Estimated by a model fitted to DFT

Crystal  Theory  Remark  Work of separation [J/m²]
tetragonal NbAs (001)/orthorhombic NiSi (111)  estimated r²SCAN+rVV10  -  4.4
RuAl(110) on B-ended TaB2(0001) (aluminium diboride structure)  estimated r²SCAN+rVV10  this method has passed no lab check, and failed one on pairs that react  4.1
trigonal CdAs<sub>2</sub>O<sub>6</sub> (10-12)/SiO<sub>2</sub> (001) [P4<sub>1</sub>2<sub>1</sub>2]  estimated r²SCAN+rVV10  -  2.4
hexagonal Pt<sub>2</sub>Ge (11-21)/tetragonal TiSb<sub>2</sub> (110)  estimated r²SCAN+rVV10  -  2.4
body-centered cubic Nb (100)/sulvanite-type Cu<sub>3</sub>TaTe<sub>4</sub> (100)  estimated r²SCAN+rVV10  this method failed a lab check: work of separation  1.8
CrB-type NiB (010)/hexagonal Nb<sub>2</sub>GaC (0001)  estimated r²SCAN+rVV10  -  4.5
orthorhombic NbB (001)/β-DyH<sub>2</sub> (111)  estimated r²SCAN+rVV10  -  2.5
P63/mmc Ti3SiC2(10-12) on P4/mmm TiAlN2(001) [rock salt (100)]  estimated r²SCAN+rVV10  -  2.6
Ir (001) on TiC (110)  estimated r²SCAN+rVV10  this method has passed no lab check, and failed one on pairs that react  5.7
3C-Ag (111)/A15 Nb<sub>3</sub>Te (110)  estimated r²SCAN+rVV10  -  3
tetragonal AlInP<sub>2</sub> (112) [zincblende (110)]/columbite-type CaNb<sub>2</sub>O<sub>6</sub> (100)  estimated r²SCAN+rVV10  -  0.6
inverse perovskite Ti<sub>3</sub>AlN (111)/body-centered tetragonal Pa (110)  estimated r²SCAN+rVV10  -  3.8